Surrogate-model predictions

Calculations on a Mg atom occupying a C site paired with O in place of one C atom in 4H-SiC with ML-predicted HSE06 yield a binding energy (positive if they attract) (Mg_C(-1) + O_C(+2) → Mg_C–O_C(+1)) of 2.03 eV.
Calculations on Si on O's site next to Sr on Hf's site in monoclinic HfO2 [P21/c] with surrogate HSE06 yield a binding energy at E_F = the conduction band's bottom of -0.85 eV.
With estimated HSE06, we obtain for diffusing Mo interstitials in charge state +4 in ZrO2 (monoclinic) a long-range migration barrier of 2.19 eV.